## orthorhombic Co1 Ga6 Ir5 (space group Immm)
ML-r2SCAN meta-GGA results
bulk modulus: 231 GPa

## orthorhombic As1 In2 Li1 Te2 (space group Cmc2_1)
ML-r2SCAN+rVV10 results
bulk modulus: 35 GPa